crystal  space group  system  functional  defect formation enthalpy ΔH_f [eV]
AlTi₇CN₂  Cmcm, #63  Va(N)⁰, N-rich chemical potentials  ML-r2SCAN  4.65
CuIr₂  P2/m, #10  Va(Ir)⁰, Ir-rich chemical potentials  ML-r2SCAN  1.56
Ga₃Ni₂Si  Fd3̄m, #227  Va(Ga)⁰, Ga-rich chemical potentials  ML-r2SCAN  0.69
Bi₂SrO₄  C2/m, #12  Va(Bi)⁰, Bi-rich chemical potentials  ML-r²SCAN+rVV10  5.36
In₂Zn₅S₈  I4̄m2, #119  Va(S)⁰, S-rich chemical potentials  ML-r²SCAN+rVV10  2.38
Ag₃SrBa₂F₁₄  C2/c, #15  Va(F)⁰, F-rich chemical potentials  ML-r2SCAN  1.67
Ni12Pt2Si7  P-6  neutral Pt vacancy, Pt-rich  ML-r2SCAN  0.73
PbGa₂Ca₂  Fdd2, #43  Va(Ca)⁰, Ca-rich chemical potentials  ML-r2SCAN  1.96
GaHf2NbO8  I-42m  neutral O vacancy, O-rich  ML-r2SCAN  5.23
V₂LuK₃O₈  P2₁/m, #11  Va(O)⁰, O-rich chemical potentials  ML-r2SCAN  5.32
NpTm₆O₁₂  R3̄, #148  Va(O)⁰, O-rich chemical potentials  ML-r2SCAN  4.59
ZnBaTe₂O₇  Ama2, #40  Va(Te)⁰, Te-rich chemical potentials  ML-r2SCAN  5.75
RuCoSe₄  P2₁/c, #14  Va(Ru)⁰, Ru-rich chemical potentials  ML-r2SCAN  1.10
ScSe₂S  Cmcm, #63  Va(Sc)⁰, Sc-rich chemical potentials  ML-r2SCAN  6.83
Nb₂Sr₄O₉  P2₁/c, #14  Va(Nb)⁰, Nb-rich chemical potentials  ML-r2SCAN  14.39
Ga₂Ir₂Ba  I4/mmm, #139  Va(Ba)⁰, Ba-rich chemical potentials  ML-r2SCAN  3.72